Estimates from a network trained on simulations for materials that may not exist.

| crystal | space group | functional | predicted band gap E_g [eV] |
|---|---|---|---|
| CdPdSe2 | Pmm2, orthorhombic | ML-HSE06 | 0.42 |
| Ba5Tl3O | P4/nmm, tetragonal | ML-HSE06 | 0.00 |